Estimated by a model fitted to DFT

According to surrogate HSE, a pair made of a substitutional Be impurity at the Al site and an interstitial Na atom in wurtzite aluminium nitride has a binding energy (positive if they attract) (Be_Al(0) + Na_i(+1) → Be_Al–Na_i(+1)) of 0.49 eV.

At the estimated HSE level, a pair made of a substitutional Be impurity at the Si site and a Si-site vacancy in alpha-quartz silicon(IV) oxide shows a binding energy (positive if they attract) (Be_Si(-2) + v_Si(-2) → Be_Si–v_Si(-4)) of -1.55 eV.

According to ML-predicted HSE, a pair made of a substitutional In impurity at the Zn site and a Zn interstitial in wurtzite zinc monoxide has a binding energy (positive if they attract) (In_Zn(+1) + Zn_i(+2) → In_Zn–Zn_i(+3)) of -1.12 eV.

According to estimated HSE, a pair made of a substitutional Zn impurity at the Hf site and a Hf-site vacancy in hafnon (hafnium(IV) silicate) has a binding energy (positive if they attract) (Zn_Hf(-1) + v_Hf(0) → Zn_Hf–v_Hf(-1)) of 0.97 eV.

According to ML-HSE, a pair made of a substitutional Zr impurity at the Al site and an interstitial Li atom in alpha-aluminium oxide has a binding energy (positive if they attract) (Zr_Al(0) + Li_i(+1) → Zr_Al–Li_i(+1)) of 0.27 eV.

At the estimated HSE level, a pair made of a substitutional Cu impurity at the Hf site and an interstitial Fe atom in ordered Hf$_{0.5}$Zr$_{0.5}$O$_2$ (Pc, No. 7) (compositionally ordered alloy) shows a binding energy (positive if they attract) (Cu_Hf(-3) + Fe_i(0) → Cu_Hf–Fe_i(-3)) of 0.77 eV.

According to ML-estimated HSE, a pair made of a substitutional Al impurity at the C site and an interstitial F atom in 4H-carborundum has a binding energy (positive if they attract) (Al_C(+1) + F_i(-1) → Al_C–F_i(0)) of 1.82 eV.

At the ML-estimated HSE level, a pair made of substitutional Ag and substitutional S in elemental silicon-I shows a binding energy (positive if they attract) (Ag_Si(-1) + S_Si(+1) → Ag_Si–S_Si(0)) of 2.31 eV.